cubic CdF2(110) on a fcc Cu(100) substrate, coincidence cell 4 was studied in ML-r2SCAN+rVV10 (remark: this method failed a lab check), where its work of interfacial separation equals 1.21 J m-2.
Within ML-r2SCAN+rVV10, Fm-3m PaN(100) on Pnma SrV2O6(100), fit 2 (remark: this method failed a lab check) is found to have a work of interfacial separation of 2.09 J m-2.
β-Mo2N(100) on a tetragonal Ti4O5(001) substrate was studied in ML-r2SCAN+rVV10 (remark: this method failed a lab check), where its work of interfacial separation equals 3.42 J m-2.
β-K2SO4(001) on a monoclinic LaTaO4(100) substrate was studied in ML-r2SCAN+rVV10 (remark: this method failed a lab check), where its work of interfacial separation equals 0.76 J m-2.